Estimates for ideal, clean interfaces

MgPd(100)/Zr<sub>5</sub>Te<sub>4</sub>(110) interface; ML-predicted r²SCAN+rVV10; work of separation 1.9 J/m²